Estimates for ideal, clean interfaces

Formula & Theory & Remark & Result \\
\hline
cubic ZnS(100) on top of NaCl-type TbN(100) & ML-predicted r2SCAN+rVV10 & - & work of interfacial separation 1.1 J m⁻² \\
rhombohedral PdCoO$_{2}$(0001) on top of cubic ZnS(111)A & ML-predicted r2SCAN+rVV10 & this method failed a lab check: work of separation & work of interfacial separation 2.2 J m⁻² \\
Cmcm AgCuS(001) on F-43m GaP(111)B & ML-predicted r2SCAN+rVV10 & - & work of interfacial separation 2.2 J m⁻² \\
tetragonal BaTe$_{2}$(100) on top of rhombohedral GeSb$_{2}$Te$_{4}$(0001) & ML-predicted r2SCAN+rVV10 & - & work of interfacial separation 0.4 J m⁻² \\
In$_{2}$O$_{3}$(0001) (corundum structure)/Mg(0001) interface & ML-predicted r2SCAN+rVV10 & this method failed a lab check: a work of adhesion's change between two substrates & work of separation (WoS) 2.1 J m⁻² \\
hexagonal VP(10$\bar{1}$0) on top of tetragonal CdSiAs$_{2}$(101) & ML-predicted r2SCAN+rVV10 & this method failed a lab check: work of separation & work of interfacial separation 1 J m⁻² \\
cubic YZn(110) on top of bixbyite Dy$_{2}$O$_{3}$(110) & ML-predicted r2SCAN+rVV10 & this method failed a lab check: work of separation & work of interfacial separation 1.8 J m⁻² \\
cubic CoGa(110) on top of tetragonal CdAs$_{2}$(110) & ML-predicted r2SCAN+rVV10 & this method failed a lab check: work of separation & work of interfacial separation 1.1 J m⁻² \\